Surrogate-model predictions

[ML-estimated r2SCAN+rVV10] KF (100) (Fm-3m) on SrCO3 (101) (Pnma): work of interfacial separation = 0.54 J m-2
[ML-estimated r2SCAN+rVV10] Na (110) on top of rock salt-structured NbC (110) (remark: this method has passed no lab check, and failed one on pairs that react): work of separation (WoS) = 1.66 J m-2
[ML-estimated r2SCAN+rVV10] Cd(0001) on BaO-ended BaZrO3(001) (cubic perovskite structure) (remark: this method failed a lab check: a work of adhesion's change between two substrates): work of separation (WoS) = 0.63 J m-2
[ML-estimated r2SCAN+rVV10] YPd3 (110) (Pm-3m) on Ta5Si3 (110) (I4/mcm): work of interfacial separation = 4 J m-2
[ML-estimated r2SCAN+rVV10] CuAl (10-1) (C2/m) on Co2MnSi (211) (Fm-3m): work of interfacial separation = 3.91 J m-2
[ML-estimated r2SCAN+rVV10] Sc2C (01-11) (P-3m1) on LaPd3 (110) (Pm-3m): work of interfacial separation = 2.89 J m-2
[ML-estimated r2SCAN+rVV10] ZrMo2 (111) (Fd-3m) on YB12 (111) (Fm-3m): work of interfacial separation = 7.62 J m-2
[ML-estimated r2SCAN+rVV10] Cmcm NiB(010) on Fm-3m ThP(100): work of interfacial separation = 2.21 J m-2
[ML-estimated r2SCAN+rVV10] MnPt (110) (P4/mmm) on FeCo (110) (Pm-3m): work of interfacial separation = 4.06 J m-2
[ML-estimated r2SCAN+rVV10] RhSi (100) (P213) on LaSF (001) (P4/nmm) (remark: this method failed a lab check: work of separation): work of interfacial separation = 1.11 J m-2
[ML-estimated r2SCAN+rVV10] LiBr (100) (Fm-3m) on BiOCl (001) (P4/nmm): work of interfacial separation = 0.4 J m-2
[ML-estimated r2SCAN+rVV10] Fe (110) (Im-3m) on ZnS (10-10) (P63mc) [4H polytype] (remark: this method failed a lab check: work of separation): work of interfacial separation = 1.73 J m-2